Estimates, from a fitted model

ML-estimated energy of formation [eV/at.]
Na2H6PbO6 (R-3), -1.22
SiZn, 0.01
CdAlSiO4F, -2.92
PdAs (Cmc2_1), -0.39
Nb2.25Gd0.75Sn0.9, -0.38
NdBe13 (Fm-3c), -0.15
CoNi2Ge, -0.24
Sr6Mg3AlH21, -0.47
MgV2Ni2P2O13, -2.31
Ca5Ir3, -0.32
As0.63P0.37, -0.02
Sb3Te, -0.08
AsRhO4, -1.19
NaGeGaO4, -2.14
PrAlH6, -0.33
Mn3Mg2, 0.01
Ga(HO)3, -1.48
GeSe3O10, -0.97
Rb2FeSeBr9, -0.94
SrTaN2, -1.50
Nb2FeNi, -0.17
NaIn5Te8, -0.49
ZnBi2O4, -1.36
Tl2S3, -0.24